Surrogate-model predictions for possibly hypothetical materials

Ca3Sn8Mo in P3m1 was studied in ML-r2SCAN, where its formation energy from the elements equals -0.25 eV atom⁻¹.